Approximate values from a learned model:

With ML-r²SCAN with HSE06 band edges, we obtain for N_Te in tetragonal Zn5Te3Se2 in I-4m2 (in the growth that favours it most) (remark: further charges may be stable) a midgap formation energy of 1.50 eV.